Rough figures, taken from calculations and perturbed at random

ordered Hf0.5Zr0.5O2 in Pc, no. 7, oxygen–hydrogen complex (O_i–H_i), alloy with ordered site occupancy
functional: approximate hybrid DFT (HSE06)
(3−/−) level relative to the valence band maximum: 3.88 eV